Machine-learned estimates follow: all values approximate what the named method would give, and none is a calculation or measurement. Some random noise has been added.

This section concerns the O interstitial at the boundary between SiGe(001) and a film of VRh3 (remark: an idealized interface), whose best-site segregation energy in ML-DFT (r2SCAN) is about -0.6 eV.
Property: interfacial work of separation; system: V(110) on K-terminated KMgF3(001) with F at a coverage of 1/4 ML between them (remark: this method failed a lab check: a work of adhesion's change between two substrates); ML-r2SCAN+rVV10 value: 0.44 J m⁻².
Going by ML-hybrid DFT (HSE06), the stepwise interstitial binding energy for the complex formed when the Al_i defect joins the Ga2V cluster in diamond cubic Si (remark: all defects neutral) should be about 4.16 eV.
Within ML-DFT (r2SCAN), the interfacial segregation energy for Pt at an interstitial site in the interfacial region of Ir (fcc)/Si(110) (remark: an idealized interface) comes to -1.7 eV.
For As on Si's site next to Sr on Si's site in zinc-blende SiGe (F-43m, an ordered alloy), the binding energy (neutral pair from neutral constituents, positive means attraction) at the ML-hybrid DFT (HSE06) level of theory is 1.4 eV.
Note that the ML-DFT (r2SCAN) solute segregation energy (energy with the dopant at its preferred interface site less that with it in the semiconductor) for the Mo3Ge/SiGe(110) interface with an interstitial N atom (remark: an idealized interface) is about -1.6 eV.
ML-DFT (r2SCAN) predicts the relaxed work of separation (cost per unit area of detaching the film, with the impurity on the more favourable face) for Al(001)/VN(001) with B at a dose of 5.3e14 cm^-2 between film and substrate (remark: not checked against measurements) to be 0.8 J m⁻².
Applied to a chromium atom occupying a gallium lattice site next to silver in an interstitial position (Cr_Ga–Ag_i) in CuAu-I ordered In0.5Ga0.5As (P-4m2, ordered alloy structure), ML-hybrid DFT (HSE06) gives the pairing energy (neutral pair from neutral constituents, positive = bound) as 0.71 eV.
The entry for the Mo_i defect at the VCoSi/Si(111) interface (remark: an idealized interface) records the ML-DFT (r2SCAN) dopant segregation energy as -2.25 eV.
According to ML-r2SCAN+rVV10, the relaxed interfacial work of separation for the Cr(110)-on-TaC(110) interface carrying O at 13.1 atoms per nm² (remark: this method has passed no lab check, and failed one on pairs that react) equals 1.59 J m⁻².
Property: relaxed separation energy per unit area; system: an interface holding 7.8e14 atoms/cm² of S between Al(001) and polar orthorhombic hafnia-type ZrO2(100) (remark: not checked against measurements); ML-DFT (r2SCAN) value: 0.4 J m⁻².
If ML-DFT (r2SCAN) is used for the a-HfO2/Si(001) heterointerface hosting an extra S atom between lattice sites (remark: an idealized interface; a learned potential made the glass), the resulting segregation energy (final minus initial energy as the dopant leaves the semiconductor interior for the best interface site) is -1.5 eV.
For a Cr interstitial defect next to Sb-site F in GaSb-I, the ML-hybrid DFT (HSE06) binding energy (positive if they attract) (between neutral defects) is 1.8 eV.
The ML-DFT (r2SCAN) value of the minimum segregation energy (interface minus semiconductor interior, at the most favourable site) for the Zr_i defect at the Si(111) face beneath a layer of Hf5Si3 (remark: an idealized interface) is -2.5 eV.
For a system consisting of P on Ge's site next to interstitial Li in diamond-cubic Ge (Fd-3m), the ML-hybrid DFT (HSE06) binding energy (positive if they attract) (between neutral defects) is 0.5 eV.
For reference, the ML-DFT (r2SCAN) solute segregation energy (energy with the dopant at its preferred interface site less that with it in the semiconductor) for an interface between Nb3Rh and SiGe(110) containing substitutional In on the Si site (remark: an idealized interface) is about -1.38 eV.
